Surrogate-model predictions

compound  functional  remark  ideal work of separation [J/m²]
InF3(01-12) on Bi2GeTe4(0001)  ML-estimated r²SCAN+rVV10  -  0.3
CuSe2(010) on SrNiF6(11-20)  ML-estimated r²SCAN+rVV10  this method failed a lab check: work of separation  0.5